Estimates, from a fitted model

# ML-estimated Young's modulus [GPa]; ML-estimated Debye θ [K]; ML-estimated formation enthalpy per atom [eV per atom]; ML-estimated bulk modulus [GPa]
Ca$_{0.03}$La$_{0.97}$Ge: 91 269 -0.92 67
Te$_{0.25}$W$_{0.75}$O$_{2}$: 104 285 -1.93 71
LuCo$_{4}$Al$_{8}$: 217 521 -0.50 131
Dy3Nb0.77Ta0.23O7: 199 431 -3.65 142
Ce$_{0.85}$Y$_{0.15}$S$_{1.926}$ (Fm$\bar{3}$m, no. 225): 91 307 -2.15 78
Ti$_{0.8}$Mo$_{0.2}$C: 487 881 -0.83 261
Zn$_{0.6}$Mn$_{2.4}$O$_{4}$: 156 491 -2.01 177
Al0.2Ge0.6Co6.32W0.88: 240 419 -0.07 213